# Surrogate-model predictions

PtSi₂O₆ (space group C2/c) | ML-HSE06 hybrid DFT (remark: without LO-TO splitting) | highest Γ-point phonon frequency 1116 cm-1
CaCO₃ (space group P2₁/m) | ML-HSE06 hybrid DFT (remark: without LO-TO splitting) | highest Γ-point phonon frequency 1537 cm-1
B₂SeS₂ (space group Cc) | ML-r2SCAN meta-GGA (remark: without LO-TO splitting) | highest Γ-point phonon frequency 816 cm-1
AgLaP₂Se₆ (space group P-31c) | ML-r²SCAN+rVV10 (remark: without LO-TO splitting) | highest Γ-point phonon frequency 463 cm-1
GaCsF₄ (space group Pnma) | ML-r2SCAN meta-GGA (remark: without LO-TO splitting) | highest Γ-point phonon frequency 622 cm-1
BaIrS3 (space group Pnma) | ML-r2SCAN meta-GGA (remark: without LO-TO splitting) | highest Γ-point phonon frequency 398 cm-1
AuAg₃Te₂ (space group P-1) | ML-r2SCAN meta-GGA (remark: without LO-TO splitting) | highest Γ-point phonon frequency 160 cm-1
NiNbCa₃NaO₇ (space group Pm-3m) | ML-r2SCAN meta-GGA (remark: without LO-TO splitting) | highest Γ-point phonon frequency 747 cm-1